Approximate values: calculated results with some random noise added.

Checked the approximate PBE0 ε(0/1-) − Ev for an indium vacancy complexed with a substitutional magnesium impurity at the indium site in bixbyite In2O3 and got 2.1 eV.
For a substitutional tantalum impurity at the hafnium site complexed with a substitutional silicon impurity at the hafnium site in baddeleyite-type HfO2 (remark: some electrons of Si_Hf–Ta_Hf(-2) may be the host's own), approximate DFT-HSE06 gives the ε(1-/2-) − Ev as about 5.10 eV.
The ε(0/1-) − Ev for Nb on Hf's site next to Zr on Hf's site in monoclinic HfO2 (P21/c), according to approximate DFT-HSE06, is about 4.4 eV.
The ε(1+/0) − Ev obtained with approximate DFT-r2SCAN for a substitutional oxygen impurity at the sulfur site complexed with a substitutional chlorine impurity at the sulfur site in 2H-S2W is 0.35 eV.
The table lists the approximate DFT-r2SCAN ε(2+/0) − Ev for a substitutional boron impurity at the magnesium site complexed with a substitutional boron impurity at the magnesium site in B1 MgO as 3.2 eV.
For hydrogen at an interstitial site complexed with a substitutional carbon impurity at the oxygen site in monoclinic O2Zr (P21/c), we find the approximate DFT-HSE06 ε(1+/1-) − Ev to be about 2.89 eV.
The approximate DFT-r2SCAN result for the ε(1+/0) − Ev of a substitutional tantalum impurity at the zirconium site complexed with a substitutional hafnium impurity at the zirconium site in monoclinic O2Zr is about 4.15 eV.
Approximate PBE0 predicts the ε(1+/0) − Ev for Ga on Mg's site next to N on O's site in MgO (Fm-3m) to be 2.0 eV.
The approximate DFT-r2SCAN result for the ε(1+/0) − Ev of F on O's site next to a vacancy of Hf in HfO2 (Pca21) (remark: F_O–v_Hf(+1) can rearrange into a lower defect; the host may rearrange around F_O–v_Hf(+1); the host may rearrange around F_O–v_Hf(0); F_O–v_Hf can rearrange into a lower defect) is 0.74 eV.
In the approximate DFT-r2SCAN description of a substitutional sodium impurity at the magnesium site complexed with a substitutional boron impurity at the magnesium site in rock-salt MgO, the ε(1-/2-) − Ev is about 6.1 eV.
For a system consisting of a substitutional phosphorus impurity at the silicon site in β-N4Si3 (remark: some electrons of P_Si(-3) may be the host's own), the approximate PBE0 ε(1-/3-) − Ev is about 5.31 eV.
Evaluating the ε(1+/2-) − Ev for a gallium vacancy complexed with a substitutional silicon impurity at the gallium site in GaInO4Zn (P2/m, ordered mixed crystal) (remark: the host may rearrange around Si_Ga–v_Ga(+1); Si_Ga–v_Ga can rearrange into a lower defect) with approximate PBE0 gives 1.8 eV.
For reference, the approximate PBE0 ε(1-/2-) − Ev for an oxygen vacancy complexed with a nitrogen-on-oxygen antisite in sinoite (N2OSi2) is 6.97 eV.
